Machine-learning estimates, not calculations

compound  method  remark  ideal work of separation (W_sep) [J/m^2]
SrNb₂O₆ (010) covered by RuO₂ (100)  ML-estimated r²SCAN+rVV10  this method failed a lab check: work of separation  1.3
Bi₂SiO₅ (100) covered by CoGa (110)  ML-estimated r²SCAN+rVV10  this method failed a lab check: work of separation  1.2